These notes report only estimates from a machine-learned model of what the named methods would give, not calculations or measurements. Some random noise has been added.

The ML-estimated r2SCAN meta-GGA number for the relaxed separation energy per unit area of Ag(001)/WO2(111) with N at 0.92 monolayer coverage between film and substrate (remark: not checked against measurements) is about 0.69 J/m².
ML-estimated r2SCAN+rVV10 interfacial work of separation for the In(101)/CoSi2(110) interface with 1.0e15 atoms/cm² of N (remark: this method has passed no lab check, and failed one on pairs that react): 1.4 J/m².
Within the ML-estimated r2SCAN meta-GGA approximation, the separation energy per unit area (after relaxation, impurity kept on the side that minimizes the energy) for the Au(111)/Sr-terminated SrVO3(001) junction incorporating 3.4 atoms/nm² of Zr (remark: not checked against measurements) takes the value about 1.32 J/m².
Question: For the interface between Pt(111) and Ni2B(101) containing Cl impurities at 1.4e15 cm⁻² (remark: this method has passed no lab check, and failed one on pairs that react), what is the relaxed work of separation (impurity left on the energetically preferred surface) in ML-estimated r2SCAN+rVV10? Answer: 1.9 J/m².
The value we adopt for the ML-estimated r2SCAN+rVV10 relaxed work of adhesion of Ni(111)/tetragonal zirconia-structured ZrO2(001) with Al at a dose of 1.3e15 cm^-2 between film and substrate (remark: this method failed a lab check: a work of adhesion's change between two substrates) is 1.77 J/m².
For a system consisting of Cr(110) deposited over N impurities at 4.4e14 cm⁻² on Ta2C(0001) (remark: not checked against measurements), the ML-estimated r2SCAN meta-GGA work of separation is 5.3 J/m².
Next is the interface between Nb(110) and LiYF4(101) containing Mg at a coverage of 3/4 ML (remark: this method failed a lab check: a work of adhesion's change between two substrates), where ML-estimated r2SCAN+rVV10 puts the relaxed work of separation (cost per unit area of detaching the film, with the impurity on the more favourable face) at 0.7 J/m².
The table lists the ML-estimated r2SCAN+rVV10 relaxed interfacial work of separation for the Ag(111)/LaGaO3(010) boundary decorated with C at 0.62 monolayer coverage (remark: this method failed a lab check: a work of adhesion's change between two substrates) as 0.4 J/m².
At the ML-estimated r2SCAN meta-GGA level, the relaxed separation work for corundum-structured In2O3(0001) coated with Pt(001), with H at 1/4 monolayer coverage at the boundary (remark: not checked against measurements) is about 1.0 J/m².
Estimated relaxed interfacial work of separation for Au(111)/OsO2(110) with a sheet density of 2.1e14 C atoms per cm² between film and substrate (remark: this method has passed no lab check, and failed one on pairs that react) (ML-estimated r2SCAN+rVV10): 0.85 J/m².
